Estimates, from a fitted model

Each compound, then its ML-estimated band gap [eV]
Ge0.5Sn0.5O2: 3.98
Ba0.2Hg0.8Se: 1.17
La0.4Bi0.6SbSe2O: 0.79
TbScS3: 2.01
W2Cd4I3: 1.36
BiBr0.67Cl0.33O: 2.82
CuInS0.11Se1.89: 0.99
Ti0.965P0.068N1.7703C0.1967: 1.86